{"formula": "Zr2SnMn2", "sg": "C2/m", "xc": "ML-DFT-r2SCAN", "plasmonic figure of merit −ε′/ε″ at 633 nm": 0.02}